{"compound": "YCaIn3", "space_group": "I-4m2", "method": "ML-r²SCAN", "interband ε2 (1 eV)": 25.2}
{"compound": "SrAuF5", "space_group": "P-1", "method": "ML-r²SCAN", "strongest infrared line [cm-1]": 553}